Estimates from a network trained on simulations for known or invented materials:

face-centered cubic Al(110) on triclinic HfZrO4(001) [baddeleyite (001)] | ML-r2SCAN+rVV10 with HSE06 band edges (remark: this method failed a lab check) | n-type barrier height: 0.96 eV